Machine-learning estimates, not calculations

* α-Mg3Sb2(10-11) on a monoclinic LaNbO4(22-1) substrate: ML-estimated r2SCAN+rVV10 work of separation 0.98 J/m²
* Cu2O(111)/Bi(0001) interface: ML-estimated r2SCAN+rVV10 (remark: this method failed a lab check: a work of adhesion's change between two substrates) work of separation 0.84 J/m²
* antiperovskite Ti3InN(100) on an orthorhombic In4Se3(010) substrate: ML-estimated r2SCAN+rVV10 (remark: this method failed a lab check: work of separation) work of separation 1.19 J/m²
* 1T-PtTe2(0001) on a cubic BeS(111)B substrate: ML-estimated r2SCAN+rVV10 (remark: this method failed a lab check: work of separation) work of separation 0.38 J/m²